Estimated by a model fitted to DFT

At the surrogate hybrid DFT (HSE06) level, a complex of Hf-site Sr and a Fe interstitial in o-hafnium dioxide (Pca2₁) (remark: shallow levels aren't counted) shows a charge-state transition level (+3/+2) referenced to the VBM of 0.4 eV.